Formula	Theory	Remark	Result
BN (0001) (P6₃/mmc)/PbTiO₃ (210) (P4mm) heterointerface	ML-r2SCAN+rVV10 with HSE06 band edges	-	valence band step from PbTiO₃ to BN -0.83 eV
Mg₂Si (110) (Fm3̄m)/NiF₂ (101) (P4₂/mnm) heterointerface	ML-r2SCAN+rVV10 with HSE06 band edges	-	valence band step from NiF₂ to Mg₂Si 3.73 eV
Cu₂ZnGeS₄ (110) (I4̄2m)/CuGaS₂ (110) (I4̄2d) heterointerface	ML-r2SCAN+rVV10 with HSE06 band edges	-	valence band step from CuGaS₂ to Cu₂ZnGeS₄ -0.17 eV
ScPtSb (110) (F4̄3m)/WSe₂ (0001) (P6₃/mmc) heterointerface, lattice match 2	ML-r2SCAN+rVV10 with HSE06 band edges	-	valence band step from WSe₂ to ScPtSb 1.17 eV
Pnma YScO3(001) on F-43m CdTe(110), fit 2	ML-r2SCAN+rVV10 with HSE06 band edges	-	valence band step from CdTe to YScO₃ -1.82 eV
BiSe₂ (101̄) (C2/m)/GdTaO₄ (001) (P2/c) heterointerface	ML-r2SCAN+rVV10 with HSE06 band edges	4f levels left out	valence band step from GdTaO₄ to BiSe₂ 3.08 eV
MgB₄ (101) (Pnma)/HgCdO₂ (100) (C2/m) heterointerface	ML-r2SCAN+rVV10 with HSE06 band edges	-	valence band step from HgCdO₂ to MgB₄ 2.00 eV
GeS (100) (Pnma)/CaF₂ (111) (Fm3̄m) heterointerface, lattice match 2	ML-r2SCAN+rVV10 with HSE06 band edges	-	valence band step from CaF₂ to GeS 4.67 eV
Bi₂Se₃ (0001) (R3̄m)/PbTe (100) (Fm3̄m) heterointerface	ML-r2SCAN+rVV10 with HSE06 band edges	-	valence band step from PbTe to Bi₂Se₃ -1.02 eV
CaCN₂ (011̄2) (R3̄m)/AlGaAs₂ (100) (P4̄m2) [zincblende (110)] heterointerface	ML-r2SCAN+rVV10 with HSE06 band edges	-	valence band step from AlGaAs₂ to CaCN₂ -2.33 eV
GaGeTe (0001) (R3̄m)/YF₃ (111) (Pnma) heterointerface	ML-r2SCAN+rVV10 with HSE06 band edges	-	valence band step from YF₃ to GaGeTe 5.56 eV
AlF₃ (011̄2) (R3̄c)/HfO₂ (001) (P4₂/nmc) heterointerface, lattice match 2	ML-r2SCAN+rVV10 with HSE06 band edges	-	valence band step from HfO₂ to AlF₃ -2.93 eV
F-43m GaAs(110) on R-3c ZnCO3(10-14)	ML-r2SCAN+rVV10 with HSE06 band edges	-	valence band step from ZnCO₃ to GaAs 3.27 eV
Rb₂O (110) (Fm3̄m)/SrCaGe (100) (Pnma) heterointerface	ML-r2SCAN+rVV10 with HSE06 band edges	-	valence band step from SrCaGe to Rb₂O -2.16 eV
BaZrO₃ (100) (Pm3̄m)/CdTe (110) (F4̄3m) heterointerface	ML-r2SCAN+rVV10 with HSE06 band edges	-	valence band step from CdTe to BaZrO₃ -2.03 eV
Sb₂Te₂Se (0001) (R3̄m)/ScAlN₂ (010) (Pmc2₁) [wurtzite (10-10)] heterointerface	ML-r2SCAN+rVV10 with HSE06 band edges	-	valence band step from ScAlN₂ to Sb₂Te₂Se 0.63 eV
R-3m RbYS2(10-14) on F-43m AlP(110)	ML-r2SCAN+rVV10 with HSE06 band edges	-	valence band step from AlP to RbYS₂ -0.56 eV
ZnO (112̄0) (P6₃mc)/WSe₂ (0001) (P6₃/mmc) heterointerface, lattice match 2	ML-r2SCAN+rVV10 with HSE06 band edges	-	valence band step from WSe₂ to ZnO -1.46 eV
P63/mmc SrCuAs(10-10) on F-43m CdTe(110)	ML-r2SCAN+rVV10 with HSE06 band edges	-	valence band step from CdTe to SrCuAs 1.36 eV
SnO (001) (P4/nmm)/As₂Se₃ (010) (P2₁/c) heterointerface, lattice match 2	ML-r2SCAN+rVV10 with HSE06 band edges	-	valence band step from As₂Se₃ to SnO 1.13 eV
MnSe (100) (Fm3̄m)/BiOCl (001) (P4/nmm) heterointerface	ML-r2SCAN+rVV10 with HSE06 band edges	-	valence band step from BiOCl to MnSe 3.46 eV
NaBr (100) (Fm3̄m)/B₆O (0001) (R3̄m) heterointerface	ML-r2SCAN+rVV10 with HSE06 band edges	-	valence band step from B₆O to NaBr -1.57 eV
Sr₂Ta₂O₇ (010) (Cmcm)/BaGeF₆ (011̄2) (R3̄m) heterointerface	ML-r2SCAN+rVV10 with HSE06 band edges	-	valence band step from BaGeF₆ to Sr₂Ta₂O₇ 2.84 eV
Sr₂PdO₃ (001) (Immm)/WS₂ (0001) (P6₃/mmc) heterointerface	ML-r2SCAN+rVV10 with HSE06 band edges	-	valence band step from WS₂ to Sr₂PdO₃ 0.25 eV
P4/nmm NdOCl(001) on I4/mmm Ba2ZrS4(101)	ML-r2SCAN+rVV10 with HSE06 band edges	4f levels left out	valence band step from Ba₂ZrS₄ to NdOCl -2.04 eV
P42/mnm CoF2(100) on R-3m Cs2O(0001)	ML-r2SCAN+rVV10 with HSE06 band edges	-	valence band step from Cs₂O to CoF₂ -3.31 eV
F-43m SiGe(110) on I-42d MgGeP2(001)	ML-r2SCAN+rVV10 with HSE06 band edges	-	valence band step from MgGeP₂ to SiGe 0.82 eV
LiZnP (110) (F4̄3m)/Cu₂ZnGeSe₄ (001) (I4̄2m) heterointerface	ML-r2SCAN+rVV10 with HSE06 band edges	-	valence band step from Cu₂ZnGeSe₄ to LiZnP 0.23 eV
NdPO₄ (001) (P2₁/c)/CdF₂ (111) (Fm3̄m) heterointerface	ML-r2SCAN+rVV10 with HSE06 band edges	4f levels left out	valence band step from CdF₂ to NdPO₄ 1.35 eV
P21/m Bi2In4S9(001) on P-4m2 Ga2AsP(001) [zincblende (100)]	ML-r2SCAN+rVV10 with HSE06 band edges	-	valence band step from Ga₂AsP to Bi₂In₄S₉ -1.29 eV
CaGa₂As₂ (101̄4) (R3̄m)/Cu₂ZnSnSe₄ (001) (I4̄) heterointerface, lattice match 2	ML-r2SCAN+rVV10 with HSE06 band edges	-	valence band step from Cu₂ZnSnSe₄ to CaGa₂As₂ 1.20 eV
TiO₂ (112) (I4₁/amd)/Ge (110) (Fd3̄m) heterointerface, lattice match 4	ML-r2SCAN+rVV10 with HSE06 band edges	-	valence band step from Ge to TiO₂ -3.43 eV